Estimates for ideal, clean interfaces

We ran estimated r2SCAN+rVV10 on In(101) on LaGaO3(100) (orthorhombic perovskite structure) (remark: this method failed a lab check: a work of adhesion's change between two substrates) and found that its work of separation is 0.91 J/m2. We ran estimated r2SCAN+rVV10 on cubic ZrB12 (111) deposited on cubic YB12 (111) and found that its work of separation is 5.56 J/m2. When Ir(111) on Si3N4(10−10) (β-silicon nitride structure) is calculated with estimated r2SCAN+rVV10 (remark: this method failed its lab check), the work of separation is 2.42 J/m2. We ran estimated r2SCAN+rVV10 on I4/mmm OsAl2(101) on C2221 BaNb2O6(001) and found that its work of separation is 2.02 J/m2. We ran estimated r2SCAN+rVV10 on Im-3m Na(111) on P63/mmc Zr(0001) and found that its work of separation is 1.21 J/m2. We ran estimated r2SCAN+rVV10 on cubic Nb3Ge (110) deposited on cubic HoTe (100) and found that its work of separation is 2.21 J/m2. We ran estimated r2SCAN+rVV10 on hexagonal Mg (10-10) deposited on orthorhombic ZrTe5 (010) and found that its work of separation is 0.77 J/m2. We ran estimated r2SCAN+rVV10 on Cu3Au-type PaIr3 (111) deposited on L12 HfIr3 (110) and found that its work of separation is 4.66 J/m2.